Neural-network predictions for possibly hypothetical materials (not calculations)

Be3W/a-HfO2 stack, with 4.5 interfacial O atoms per nm² by ML-DFT (r2SCAN) (remark: a learned potential made the glass; this method failed a lab check) → effective work function 3.79 eV
Zr3Ti/a-HfSiO4 stack by ML-DFT (r2SCAN) (remark: a learned potential made the glass; this method failed a lab check) → effective work function 3.93 eV